Machine-learning estimates, not calculations

According to ML-estimated r2SCAN+rVV10, the Sr(111)/Al-terminated Ti3AlC2(0001) interface (remark: this method has passed no lab check, and failed one on pairs that react) has a work of separation of 1.6 J/m².
At the ML-estimated r2SCAN+rVV10 level, Pm-3m YPd3(111) covered by P-62m TaN(10-10) shows a work of separation of 4.1 J/m².